Task: estimate the ML-r2SCAN+rVV10 result for monoclinic Ir₄Si₅(001) deposited on cubic BaZrO₃(100) (remark: this method failed a lab check).
Answer: work of separation 2.06 J/m²

Q: What does ML-r2SCAN with hybrid band edges give for a-Sn₀.₈Lu₀.₂O₁.₉/monolayer WSe₂ (remark: a learned potential made the glass; this method failed a lab check)?
A: The electron barrier is -1.48 eV.

Q: What does ML-DFT-r2SCAN give for Cd₂GeO₄ (cadmium orthogermanate) [Pnma]?
A: The mean lattice thermal conductivity with one isotope of each element at 300 K by the Boltzmann equation in r2SCAN is 4.1 W/(m K).

Task: estimate the ML-DFT-r2SCAN result for Hf₂MgTi₂Zr₄ [Pm].
Answer: bulk modulus 88 GPa

Task: estimate the ML-DFT-HSE06 result for As₄Ba₄Sn [P4̄3n].
Answer: predicted band gap 1.48 eV

Task: estimate the ML-DFT-r2SCAN result for Al₂S₆SnSr [P1].
Answer: static dielectric constant 11.8

Task: estimate the ML model of a learned potential result for amorphous Te72Al28 oxide.
Answer: density 4.27 g/cm³

Q: What does ML-DFT-HSE06 give for interstitial Au in YAuO2 [R-3m] (remark: further charges may be stable)?
A: The transition level above valence band (0/-1) is 2.45 eV.

Q: What does ML-r2SCAN+rVV10 with HSE06 band edges give for a Ba dopant on a P site (Ba_P) in GeP (germanium phosphide) [C2/m] (remark: further charges may be stable)?
A: The transition level above valence band (0/-1) is 0.23 eV.

Task: estimate the ML-r2SCAN+rVV10 result for a (211)-oriented surface of GeRu₂Zn [Fm3̄m].
Answer: work function 4.61 eV

Task: estimate the ML-r2SCAN+rVV10 with HSE06 band edges result for the orthorhombic HfTe₅(010)/rhombohedral InF₃(0001) interface (remark: this method failed a lab check).
Answer: electron barrier 1.02 eV

Q: What does ML-r2SCAN+rVV10 with HSE06 band edges give for Ru(0001) on HfSiO4(100) (zircon structure)?
A: The electron barrier is 2.89 eV.

Task: estimate the ML-r2SCAN, with PBEsol+U's ε∞ result for Dy₄O₁₁W₄ [I4̄2d].
Answer: static dielectric constant 18.9

Task: estimate the ML-r2SCAN+rVV10 result for MnGe7W3O25 [F222].
Answer: bulk modulus 74 GPa

Task: estimate the ML-DFT-r2SCAN result for CsF₅H₄ [I4₁/a] (remark: without LO-TO splitting).
Answer: highest zone-center phonon 2763 cm-1

Task: estimate the ML-DFT-r2SCAN result for O₅S₂Sr [P2₁/c].
Answer: electronic permittivity 2.79

Q: What does ML-DFT-HSE06 give for Sr2Sc2O5 [P4/mmm]?
A: The electronic permittivity is 3.67.

Q: What does an ML model of a dielectric-dependent hybrid with spin–orbit coupling give for the Sr₀.₅Ca₀.₅Zr₀.₅Ti₀.₅O₃/KNbO₃ heterojunction, pseudomorphic on SrTiO₃(001) (remark: this method failed a lab check)?
A: The hole barrier from the first layer into the second is -0.19 eV.

Q: What does ML-r2SCAN+rVV10 give for Hf₄S₅ [Pca2₁]?
A: The plasma frequency is 1.92 eV.

Task: estimate the ML-r2SCAN+U result for the neutral La vacancy (V_La) in Co₃La₁₂MgO₂₄ [P1̄] (at the La-rich extreme).
Answer: formation energy 11.22 eV

Q: What does ML-HSE06 with spin–orbit coupling give for GaAs0.375Sb0.625/In0.375Al0.625As0.75P0.25 on InAs(110) (remark: this method failed a lab check)?
A: The electron barrier from the first layer into the second is 0.18 eV.

Task: estimate the ML-HSE06 with spin–orbit coupling result for the AlSb₀.₇₅As₀.₂₅/AlSb₀.₉₃₇₅As₀.₀₆₂₅ heterojunction, pseudomorphic on GaSb(001) (remark: this method failed a lab check).
Answer: hole barrier from the first layer into the second -0.06 eV

Q: What does ML-DFT-r2SCAN give for GaSn₂Sr₈ [C2/m]?
A: The plasma frequency is 1.46 eV.

Q: What does ML-r2SCAN+U give for a (001)-oriented surface of BeO₄Ti₂ [P2₁/c]?
A: The ionization potential is 3.97 eV.